Machine-learning estimates, not calculations

Calculations on Y₃Ge₅(010)/AlN(11-20) with ML-r2SCAN+rVV10 (remark: this method failed a lab check: work of separation) yield an interface separation energy of 1.4 J/m2. With ML-r2SCAN+rVV10, we obtain for Ag(110)/Nb₅Te₄(110) an interface separation energy of 1.1 J/m2. Calculations on Nb₃Ge(100)/PdCu₃(100) with ML-r2SCAN+rVV10 yield an interface separation energy of 3.9 J/m2. With ML-r2SCAN+rVV10, we obtain for Ra(110)/SnO(001) (remark: this method failed a lab check: work of separation) an interface separation energy of 0.5 J/m2.